Machine-learning estimates for known or invented materials:

## Gd3RuS6 (P2_1/c)
ML-HSE results
predicted energy gap: 1.17 eV

## F13Ti2 (P-1)
ML-HSE results
predicted energy gap: 2.64 eV

## Cs3F3H12N4 (I-43d)
ML-HSE results
predicted energy gap: 6.67 eV

## MnO3Sb (P-1)
ML-GW (G0W0@r2SCAN) results
predicted energy gap: 2.55 eV

## Cr2N10Ra6Sr (I-4m2)
ML-HSE results
predicted energy gap: 1.13 eV

## Nb2S (P4/nmm)
ML-HSE results
predicted energy gap: 0.00 eV

## NbPtS4 (Pmma)
ML-HSE06+D3 results
predicted energy gap: 0.00 eV

## BaN3W (P2_1/c)
ML-DD-r2SCANH with spin-orbit coupling results
predicted energy gap: 2.21 eV

## GeIrOs3P7Si2 (P4_3)
ML-HSE results
predicted energy gap: 1.32 eV

## NaAlZnHg2Cl10 (P1)
ML-HSE results
predicted energy gap: 4.05 eV

## F8Sb2V (C2/c)
ML-HSE results
predicted energy gap: 2.97 eV

## Ca2O6SbSc (P2_1/c)
ML-DD-RSH-CAM with spin-orbit coupling results
predicted energy gap: 7.42 eV

## Rb2S4Zn3 (Ibam)
ML-DD-r2SCANH with spin-orbit coupling results
predicted energy gap: 4.79 eV

## AsCa3N (Pm-3m)
ML-GW (G0W0@r2SCAN) results
predicted energy gap: 1.87 eV

## F5ORb2Sb (I4mm)
ML-HSE results
predicted energy gap: 5.32 eV

## AlBr6CuK2 (Fm-3m)
ML-HSE results
predicted energy gap: 2.10 eV